# Output of a DFT surrogate for materials that may not exist (not simulated directly)

1. SrRh2Al5 (Immm): ML-r2SCAN meta-GGA ρλ product along the least favorable axis 19.9 ×10⁻¹⁶ Ω m²
2. PtLa4Si (P21/m): ML-r2SCAN meta-GGA ρλ product along the least favorable axis 36.1 ×10⁻¹⁶ Ω m²
3. BiZnYb (P63mc): ML-r²SCAN+rVV10 ρλ product along the least favorable axis 167 ×10⁻¹⁶ Ω m²
4. Sr2Pd5Si3 (P4mm): ML-r2SCAN meta-GGA ρλ product along the least favorable axis 30.5 ×10⁻¹⁶ Ω m²